Rough figures, taken from calculations and perturbed at random

{"formula": "4H-silicon carbide", "sg": "P63mc", "case": "Sc at the Si position complexed with a C-site vacancy", "xc": "approximate HSE06 hybrid DFT", "transition level below conduction band (-1/-2) [eV]": -0.11}
{"formula": "C", "sg": "Fd-3m", "case": "O on C's site next to Sn on C's site", "xc": "approximate HSE06 hybrid DFT", "transition level below conduction band (-1/-2) [eV]": 1.52}
{"formula": "baddeleyite-type hafnia", "case": "S at the O position complexed with an O-site vacancy", "xc": "approximate HSE06 hybrid DFT", "remark": "a level of S_O–v_O may be missing", "transition level below conduction band (0/-2) [eV]": 0.25}
{"formula": "monoclinic ZrO2", "sg": "P21/c", "case": "Ta on Zr's site next to interstitial O", "xc": "approximate HSE06 hybrid DFT", "remark": "Ta_Zr–O_i(+1) is lower with its parts further apart", "transition level below conduction band (+2/+1) [eV]": 3.89}